Learned estimates of DFT results:

formula, symmetry, functional, reflectance dip wavelength [nm]
AgZrHgS3, Cmcm, ML-DFT (r2SCAN), 520
Y6Ir5Nb7, P63/mcm, ML-DFT (r2SCAN), 495
CAu4Sn5, Immm, ML-DFT (r2SCAN), 550
ErMn7Cu4Ni11, P-3m1, ML-DFT (r2SCAN), 449